1. interface of Si with Si₀.₁₈₇₅Ge₀.₆₈₇₅Sn₀.₁₂₅ (substrate: Ge(001)): ML-HSE06 + SOC (remark: this method failed a lab check) hole barrier from the first layer into the second -0.61 eV
2. interface of Cd₀.₀₆₂₅Zn₀.₉₃₇₅O with In₀.₂₅Al₀.₇₅N (substrate: ZnO(101̄0)): ML-HSE06 + SOC (remark: this method failed a lab check) hole barrier from the first layer into the second 0.26 eV
3. interface of GaP₀.₃₇₅Sb₀.₆₂₅ with AlAs₀.₇₅Sb₀.₂₅ (substrate: InP(001)): ML-HSE06 + SOC (remark: this method failed a lab check) hole barrier from the first layer into the second 0.61 eV
4. interface of In₀.₅₆₂₅Ga₀.₄₃₇₅As with Si₀.₈₄₃₇₅Ge₀.₁₅₆₂₅ (substrate: Ge(001)): ML-HSE06 + SOC (remark: this method failed a lab check) hole barrier from the first layer into the second 0.17 eV